{"formula": "orthorhombic La2Pd3Cu2(0 0 1) surface", "sg": "Cmcm", "xc": "ML-r2SCAN meta-GGA", "WF [eV]": 3.48}
{"formula": "orthorhombic Nb2BC(0 1 0) surface", "sg": "Cmcm", "xc": "ML-RPBE", "E_ad of H using RPBE [eV]": -0.55}
{"formula": "a-ZnSiSrOxNy (Zn:Si:Sr = 53:33:14, O:N = 91:9)", "xc": "an ML model of a learned potential", "density [g/cm³]": 3.66}
{"formula": "orthorhombic Mn2PdAu(1 1 1) surface", "sg": "Pmmm", "xc": "ML-r2SCAN meta-GGA", "surface formation energy [J m-2]": 1.46}
{"formula": "tetragonal LiHg2AlS4", "sg": "I-4", "xc": "ML-DD-RSH-CAM with spin-orbit coupling", "predicted energy gap [eV]": 2.90}
{"formula": "Mg2Ti9Ni2O24", "sg": "P21", "case": "(001) surface", "xc": "ML-RPBE", "E_ad of O using RPBE [eV]": 3.12}
{"formula": "K4SSe", "sg": "P4/mmm", "xc": "ML-r²SCAN+rVV10", "electron effective mass m* [m_e]": 0.38}
{"formula": "monoclinic LaLi3P2S8", "sg": "C2/c", "xc": "ML-r2SCAN meta-GGA", "shear elastic modulus [GPa]": 11.8}
{"formula": "tetragonal BaRhInGe", "sg": "P4/nmm", "xc": "ML-r2SCAN meta-GGA", "plasma frequency [eV]": 4.48}
{"formula": "trigonal Co4Ni7Sn5Sb3", "sg": "P3", "xc": "ML-r2SCAN meta-GGA", "E_form [eV per atom]": -0.07}
{"formula": "amorphous Pb52Ge35Al7Zr6 oxide", "xc": "ML-r2SCAN meta-GGA", "remark": "a learned potential made the glass", "ε_s": 15.8}
{"formula": "monoclinic CaMg8Zn18Pd9", "sg": "P2/c", "xc": "ML-r2SCAN meta-GGA", "E_form [eV per atom]": -0.41}
{"formula": "a-SiLaTaOxNy (Si:La:Ta = 55:31:14, O:N = 79:21)", "xc": "ML-r2SCAN meta-GGA", "remark": "a learned potential made the glass", "ΔE_form [eV per atom]": -2.76}
{"formula": "La5Al5O13", "sg": "P4/m", "xc": "ML-HSE06 hybrid DFT", "electron effective mass m* [m_e]": 0.91}
{"formula": "orthorhombic Ru6GaAl5", "sg": "Immm", "xc": "ML-r2SCAN meta-GGA", "plasma frequency [eV]": 6.55}
{"formula": "tetragonal Zn2SiO4", "sg": "I-42d", "case": "W_Si center", "xc": "an ML model of the study of a defect (r²SCAN, against HSE06's band edges)", "remark": "further charges may be stable", "ΔE_f of the defect at midgap under optimal growth conditions for its formation [eV]": 0.20}
{"formula": "MgBeGe2P4", "sg": "I-4", "case": "P vacancy", "xc": "ML-HSE06 hybrid DFT", "remark": "further charges may be stable", "(+/0) charge transition level above the VBM [eV]": 0.54}
{"formula": "tetragonal ZnAl2Ge2O8", "sg": "P4/nmm", "case": "at 300 K", "xc": "ML-r2SCAN meta-GGA", "isotopically pure lattice thermal conductivity [W/(m K)]": 10.3}
{"formula": "cubic InAs(110) covered by monoclinic SrBiO3(10-1), fit 2", "xc": "ML-r²SCAN+rVV10 with HSE06 band edges", "valence band offset ΔE_v (positive if lower in InAs) [eV]": -0.53}
{"formula": "a-Ba0.72Hf0.28O1.28", "xc": "ML-r²SCAN with HSE06's shift", "remark": "a learned potential made the glass; this method failed a lab check", "predicted Tauc optical gap [eV]": 4.40}
{"formula": "Al2O3–Ga3Al interface, interfacial oxygen 7 nm⁻²", "xc": "ML-r2SCAN meta-GGA", "remark": "a learned potential made the glass; this method failed a lab check", "WF_eff [eV]": 4.41}
{"formula": "P42/mnm SnO2(100) on Cmc21 Cs2Se3(110)", "xc": "ML-r²SCAN+rVV10 with HSE06 band edges", "valence band offset ΔE_v (positive if lower in Cs2Se3) [eV]": -2.80}
{"formula": "hexagonal CaAl12O19", "sg": "P6_3mc", "xc": "ML-r2SCAN meta-GGA", "electronic dielectric constant": 3.09}
{"formula": "LaPaSe4", "sg": "R-3m", "case": "Se on La's site", "xc": "ML-HSE06 hybrid DFT", "remark": "further charges may be stable", "(+/0) charge transition level above the VBM [eV]": 0.60}